Compound; Space group; Case; Theory; Remark; Result
Pd8Ge5As3Se8(0 0 1); P1, no. 1; -; an ML model of the study of adsorption in HSE06 (starting from r2SCAN's structures); -; adsorption energy of H by HSE06 -0.1 eV
TlPaCl6; R-3; neutral Tl vacancy, Tl-rich; ML-r2SCAN+rVV10; -; formation energy 3.2 eV
interface between Ir(001) and Li2O(111); -; -; ML-r2SCAN+rVV10; this method failed a lab check; work of separation 1.2 J/m²
Ge0.59375Si0.40625/Si0.78125Ge0.15625Sn0.0625 heterojunction on a (001) Si0.875Sn0.125 substrate; -; -; ML-HSE06+SOC; this method failed a lab check; electron barrier from the first layer into the second -0.2 eV
GaN–a-Dy0.9Si0.1O1.13N0.28 interface; -; -; ML-r2SCAN with hybrid band edges; "a learned potential made the glass; this method failed a lab check; 4f levels left out"; electron barrier 1.3 eV
CdLu2O4; Cmcm, no. 63; -; ML-PBE0; -; static dielectric constant 22
ThNaCl6; P-1, no. 2; -; ML-r2SCAN+rVV10; -; estimated band gap 3.5 eV
amorphous Sn0.62Ge0.38Ox; -; -; ML-r2SCAN+rVV10; a learned potential made the glass; Young's modulus 99 GPa